Values estimated by a neural network for real and hypothetical materials (not first-principles results)

We ran ML-r2SCAN on NbRh4Bi3 [I4/mmm] and found that its predicted band gap is 0.00 eV. When Mo4AlC2P [P-6m2] is calculated with ML-r2SCAN, the predicted band gap is 0.00 eV.